Machine-learned estimates follow: all values approximate what the named method would give, and none is a calculation or measurement. Some random noise has been added.

In ML-estimated r2SCAN, the segregation energy (best interface site versus semiconductor bulk, negative values favour pile-up) associated with the PdSi/Si(110) heterointerface hosting the Se_Si substitutional defect (remark: an idealized interface) is about -1.68 eV.
The ML-estimated r2SCAN+rVV10 prediction for the separation energy per unit area (after relaxation, impurity kept on the side that minimizes the energy) of a film of Ag(111) on Ta2O5(100) (B-type pentoxide structure) with 4.7 atoms/nm² of O at the interface (remark: this method failed a lab check: a work of adhesion's change between two substrates) is 1.2 J/m2.
Question: For Sn at a site normally held by Ge at the boundary between Ge(110) and a film of Hf (remark: an idealized interface), what is the interface segregation energy in ML-estimated r2SCAN? Answer: about -0.9 eV.
Q: What is the ML-estimated r2SCAN relaxed film-substrate work of separation for Ag(111) on HfSi(111) (FeB structure) with C impurities at 4.1e14 cm⁻² where the two meet (remark: not checked against measurements)? A: 1.34 J/m².
With the ML-estimated HSE06 functional, the association energy (energy released on pairing, with all species neutral) for Si (Fd-3m) with the Pd-on-Si substitution sitting right next to the Cl interstitial works out to 1.4 eV.
Checked the ML-estimated r2SCAN interfacial dopant segregation energy for an interface between LaIr2 and Si(110) containing Sb on a host lattice site (remark: an idealized interface) and got -0.74 eV.
For the separation energy per unit area (after relaxation, impurity kept on the side that minimizes the energy) for Zr(0001) in contact with bixbyite-type Sc2O3(110) across an interface containing Ti impurities at 1.2e15 cm⁻² (remark: this method failed a lab check: a work of adhesion's change between two substrates), the ML-estimated r2SCAN+rVV10 value is 2.3 J/m2.
Turning to the nearest-neighbour configuration of the Co_Zn substitutional defect and an interstitial S atom in zinc-blende ZnS, the ML-estimated HSE06 neutral-pair binding energy (positive when the pair is more stable than its separate neutral parts) amounts to about 2.91 eV.
